Estimates for ideal, clean interfaces

Zr9S2(101) with a NiS(02-21) overlayer by ML-r2SCAN+rVV10 => work of separation 4.2 J/m²
WP2(010) with a WSi2(001) overlayer by ML-r2SCAN+rVV10 => work of separation 2.67 J/m²